Surrogate-model predictions

alpha-Al2O3 (R-3c), S on O's site next to interstitial H | ML-estimated HSE06 | binding energy of the complex formed via S_O(+2) + H_i(+1) → S_O–H_i(+3): -0.28 eV
monoclinic HfO2, interstitial Mn beside Mg replacing a Hf atom | ML-HSE06 | complex binding energy with E_F at mid-gap: 1.88 eV
monoclinic ZrO2, Fe_int, q = +2 | surrogate HSE06 | migration barrier: 3.2 eV
4H-SiC, F_i-N_i pair | ML-predicted HSE06 (remark: shallow levels aren't counted) | 0/-1 charge-state transition energy above the VBM: 2.01 eV
alpha-quartz SiO2 (P3221), Br at an O site beside substitutional B on the Si sublattice | ML-estimated HSE06 (remark: shallow levels aren't counted) | +1/0 thermodynamic level (from VBM): 0.71 eV
wurtzite GaN, Ba atom occupying a Ga site paired with interstitial Be | ML-estimated HSE06 | binding energy (positive if they attract) (Fermi level at the valence band's top): 0.22 eV